Approximate values from a learned model for possibly hypothetical materials (not first-principles results).

an ML model of a dielectric-dependent hybrid + spin-orbit coupling run on PbZr0.5Sn0.5O3/PbZr0.25Sn0.75O3 on SrHf0.25Ti0.75O3(001) (remark: this method failed a lab check) finished: ΔE_v (first layer relative to the second layer) = 0.12 eV
an ML model of a dielectric-dependent hybrid + spin-orbit coupling run on Ca0.5Sr0.5TiO3/SrHfO3 heterojunction (substrate: LaGaO3(001)) (remark: this method failed a lab check) finished: ΔE_v (first layer relative to the second layer) = 0.62 eV
an ML model of a dielectric-dependent hybrid + spin-orbit coupling run on β-Al0.5In0.25Ga1.25O3/β-In0.5Al0.5GaO3 heterojunction (substrate: β-Al1.5In0.25Ga0.25O3(010)) (remark: this method failed a lab check) finished: ΔE_v (first layer relative to the second layer) = -0.13 eV
an ML model of a dielectric-dependent hybrid + spin-orbit coupling run on SrHf0.5Zr0.5O3/SrSnO3 heterojunction (substrate: Ba0.5Ca0.5Sn0.75Ti0.25O3(001)) (remark: this method failed a lab check) finished: ΔE_v (first layer relative to the second layer) = 0.23 eV
an ML model of a dielectric-dependent hybrid + spin-orbit coupling run on LaGa0.75Sc0.25O3/SrSnO3 on CaHf0.25Sn0.75O3(001) (remark: this method failed a lab check) finished: ΔE_v (first layer relative to the second layer) = 0.73 eV
an ML model of a dielectric-dependent hybrid + spin-orbit coupling run on SrSn0.25Zr0.75O3/Pb0.5Ba0.5TiO3 heterojunction (substrate: NdScO3(001)) (remark: this method failed a lab check) finished: ΔE_v (first layer relative to the second layer) = -1.46 eV
an ML model of a dielectric-dependent hybrid + spin-orbit coupling run on Sr0.5Ba0.5HfO3/SrHfO3 heterojunction (substrate: BaSnO3(001)) (remark: this method failed a lab check) finished: ΔE_v (first layer relative to the second layer) = 0.06 eV
an ML model of a dielectric-dependent hybrid + spin-orbit coupling run on AgNb0.25Ta0.75O3/LaSc0.75Ga0.25O3 heterojunction (substrate: GdScO3(001)) (remark: this method failed a lab check) finished: ΔE_v (first layer relative to the second layer) = 0.71 eV
an ML model of a dielectric-dependent hybrid + spin-orbit coupling run on SrSnO3/Y0.5La0.5ScO3 heterojunction (substrate: KNbO3(001)) (remark: this method failed a lab check) finished: ΔE_v (first layer relative to the second layer) = -0.78 eV
an ML model of a dielectric-dependent hybrid + spin-orbit coupling run on SrTiO3/PbGe0.5Ti0.5O3 heterojunction (substrate: CaZrO3(001)) (remark: this method failed a lab check) finished: ΔE_v (first layer relative to the second layer) = -0.68 eV
an ML model of a dielectric-dependent hybrid + spin-orbit coupling run on β-Ga2O3/β-Ga0.5Al1.5O3 heterojunction (substrate: β-AlIn0.25Ga0.75O3(001)) (remark: this method failed a lab check) finished: ΔE_v (first layer relative to the second layer) = 0.27 eV
an ML model of a dielectric-dependent hybrid + spin-orbit coupling run on KNbO3/LaLu0.5Sc0.5O3 heterojunction (substrate: KTa0.25Nb0.75O3(001)) (remark: this method failed a lab check) finished: ΔE_v (first layer relative to the second layer) = -0.28 eV